Approximate values from a learned model for materials that may not exist (not simulated directly)

ML-RPBE run on Pm-Cu compound Pm3Cu5 (Cmcm, No. 63), (110) surface plane finished: adsorption energy of Cl by RPBE = -2.53 eV
an ML model of the study of adsorption in HSE06 (starting from r2SCAN's structures) run on sodium iron oxide Na2FeO3 (P-1, No. 2), (001) surface plane finished: adsorption energy of OH by HSE06 = 1.40 eV
an ML model of the study of adsorption in HSE06+D4 (starting from r2SCAN's structures) run on Ba-Pd-Zn-In compound BaPdZnIn (R3m, No. 160), (11-20) surface plane finished: adsorption energy of F by HSE06+D4 = -2.17 eV
an ML model of the study of adsorption in HSE06 (starting from r2SCAN+rVV10's structures) run on (10-11) ZnInPSe surface (R3m, No. 160) finished: adsorption energy of H by HSE06 = 0.26 eV
ML-RPBE run on rhodium magnesium phosphide RhMgP (Pnma, No. 62), (210) surface plane finished: adsorption energy of S by RPBE = -0.98 eV
ML-RPBE run on Hf3Ti6Ni2B19 (I4/mcm), (211) surface finished: adsorption energy of OH by RPBE = -1.48 eV
ML-RPBE run on Mg2Zn2Ga (Immm), (103) surface finished: adsorption energy of O by RPBE = -1.03 eV
ML-RPBE run on molybdenum palladium silicide MoPdSi (Cmcm, No. 63), (010) surface plane finished: adsorption energy of H by RPBE = -0.11 eV
ML-RPBE run on (001) Ho5Te6S2 surface (P2_1, No. 4) finished: adsorption energy of CO by RPBE = -0.47 eV
an ML model of the study of adsorption in HSE06 (starting from r2SCAN's structures) run on La-Au-Sn compound La2Au5Sn3 (Cmmm, No. 65), (221) surface plane finished: adsorption energy of Cl by HSE06 = -1.69 eV
ML-RPBE run on SmAuSc (P-62m), (11-21) surface finished: adsorption energy of OH by RPBE = -2.36 eV
an ML model of the study of adsorption in HSE06 (starting from r2SCAN's structures) run on (10-10) Ca3Ga2As2S2 surface (P6_3/mmc, No. 194) finished: adsorption energy of O by HSE06 = 0.04 eV
ML-RPBE run on (110) Y(IO3)3 surface (P2_1/c, No. 14) finished: adsorption energy of H by RPBE = 0.17 eV
ML-RPBE run on Ta-Pt-Cu compound TaPtCu (Imm2, No. 44), (100) surface plane finished: adsorption energy of H by RPBE = -0.52 eV
an ML model of the study of adsorption in HSE06+D4 (starting from r2SCAN's structures) run on (10-10) Ta5CSb3 surface (P6_3/mcm, No. 193) finished: adsorption energy of N by HSE06+D4 = -1.90 eV
ML-RPBE run on Mo19Ti5B16 (P21212), (100) surface finished: adsorption energy of O by RPBE = -1.96 eV